## K3Ca2Br7 (I4/mmm)
ML-r2SCAN+rVV10 results
in-plane (ab) hole effective mass: 4 m0

## Li3CaVO3 (R-3)
ML-r²SCAN results
in-plane (ab) hole effective mass: 10 m0

## Rb2PdBrCl5 (I4mm)
ML-r2SCAN+rVV10 results
in-plane (ab) hole effective mass: 2.1 m0

## Na6ZrO5 (I4mm)
ML-r²SCAN results
in-plane (ab) hole effective mass: 3 m0

## Cd3Y4O9 (R3)
ML-r²SCAN results
in-plane (ab) hole effective mass: 4 m0

## RbYGeBr6 (P312)
ML-r2SCAN+rVV10 results
in-plane (ab) hole effective mass: 9 m0

## Ba6P3IBr2 (P-3m1)
ML-r2SCAN+rVV10 results
in-plane (ab) hole effective mass: 4 m0

## Sr2Re6Se11 (R-3c)
ML-r²SCAN results
in-plane (ab) hole effective mass: 1.9 m0

## CsNaTiBr6 (P-31c)
ML-r2SCAN+rVV10 results
in-plane (ab) hole effective mass: 10 m0

## NbSiIrO6 (P42nm)
ML-r2SCAN+U results
in-plane (ab) hole effective mass: 2.9 m0

## MgCd2As2 (P-3m1)
ML-r2SCAN+rVV10 results
in-plane (ab) hole effective mass: 0.6 m0

## K2YV5O15 (P4/mbm)
ML-r²SCAN results
in-plane (ab) hole effective mass: 9 m0